Compound; Space group; Case; Functional; Remark; Result
melt-quenched amorphous Zr–As–P–Te (39 at.% Zr, 19 at.% As, 10 at.% P and 32 at.% Te); -; -; ML-r2SCAN with HSE06's shift; "a learned potential made the glass; this method failed a lab check"; estimated Tauc gap 1.62 eV
Rh(001)/Ta-terminated tungsten carbide-structured TaN(10−11); -; -; ML-r2SCAN+rVV10; this method failed a lab check; work of separation 5.63 J/m²
RbScO2; R-3m; -; ML-r2SCANh; -; static permittivity 16.3
Sr3Sn6Hg3Pd2Se16; P-4m2; Se vacancy; ML-HSE06; further charges may be stable; transition level above valence band (+1/0) 0.57 eV
melt-quenched amorphous Ge–Sb–Se–S (8 at.% Ge, 38 at.% Sb, 12 at.% Se and 42 at.% S); -; -; ML-r2SCAN+rVV10; a learned potential made the glass; density 4.34 g/cm³
triclinic CuIn3Si2; P1; -; ML-r2SCAN; -; shear modulus 27.6 GPa
TiAl3/Ge(100); -; -; ML-r2SCAN with HSE06 band edges; this method failed a lab check; electron barrier 0.43 eV
monoclinic Be4HfN4; P2/c; -; ML-HSE06; -; estimated band gap 3.00 eV